Estimates only: a machine-learned model predicted what each named method would give, and no value below is a calculation or measurement. Some random noise has been added.

We report the ML-DFT-HSE06 pairing energy for neutral defects (positive = bound) for substitutional Sb on the In site paired with interstitial Au in cubic indium sesquioxide as -0.1 eV.
Going by ML-DFT-HSE06, the E_bind for neutral defects (energy cost of separating the pair) for Br on S's site next to Sr on Zn's site in zinc-blende ZnS (F-43m) should be 0.74 eV.
Entry for C_N-Ga_Al in 2H-AlN: ML-DFT-HSE06 binding energy (positive if they attract) (between neutral defects) = about 0.85 eV.
For a N interstitial defect neighboring P incorporated on the O sublattice (N_i–P_O) in cubic In2O3, the ML-DFT-HSE06 pair binding energy for neutral defects (positive if bound) is 3.3 eV.
For the complex formed by a Zr interstitial defect and a substitutional O impurity at the N site (Zr_i–O_N) in h-BN (No. 194), the pairing energy (neutral defects, > 0 is attractive) expected from ML-DFT-HSE06 is about 1.6 eV.
For the binding energy for neutral defects (> 0 is attractive) of a vacant Se site paired with a Zr dopant on a W site in 2H-tungsten diselenide, ML-DFT-HSE06 yields 0.28 eV.
With ML-DFT-HSE06, the pairing energy for neutral defects (positive = bound) for the Mg_In-Zr_i associate in IGZO (InGaZnO4) (No. 10, compositionally ordered alloy) is about 4.0 eV.
ML-DFT-HSE06 pair binding energy (> 0 is attractive) for neutral defects for a complex of a silver interstitial and a sodium interstitial (Ag$_{i}$–Na$_{i}$) in ceria (cerium dioxide) (Fm-3m): 0.5 eV.
Our ML-DFT-HSE06 estimate of the binding energy (positive if they attract) (between neutral defects) for the Bi–Cu complex (Bi_O–Cu_i) in m-HfO2 is 3.3 eV.
With the ML-DFT-HSE06 functional, the pair binding energy for neutral defects (energy released on pairing) for F on O's site next to interstitial Sc in alpha-SnO (P4/nmm) works out to about 0.2 eV.
In ML-DFT-HSE06, the E_b for neutral defects (positive means attraction) associated with Al on Sr's site next to interstitial Ta in tetragonal SrTiO3 (I4/mcm) is 3.5 eV.
When C on O's site next to interstitial B in Cu2O (Pn-3m) is treated with ML-DFT-HSE06, the binding energy E<sub>b</sub> (energy cost of separating the pair) for neutral defects is 1.85 eV.
Note that the ML-DFT-HSE06 binding energy (positive if they attract) (between neutral defects) for the (V_Ti–Li_i) defect complex in rutile (TiO2) is about 4.3 eV.
Entry for a Fe interstitial defect paired with a Cl-for-O substitution in hafnon (hafnium silicate): ML-DFT-HSE06 E_bind for neutral pair from neutral constituents (energy released on pairing) = -0.4 eV.
In ML-DFT-HSE06, the binding energy (energy released on pairing) for neutral defects associated with Cu on the Mo site next to Nb at an interstitial site in 2H-molybdenum disulfide is 5.47 eV.
Within ML-DFT-HSE06, the defect-pair binding energy for an added Ta atom on top of the layer immediately neighbouring substitutional La on the W site in ML WSe₂ (remark: all defects neutral) comes to 1.2 eV.
